# ML estimates for known or invented materials (not first-principles results)

[ML-r2SCAN+rVV10] Tl2MgZnCl6 (space group P4mm): valence-band hole effective mass within the ab plane = 1.14 m_0
[ML-DFT-r2SCAN] Li2HfO3 (space group C2/m): minimum lattice thermal conductivity = 1.38 W/m·K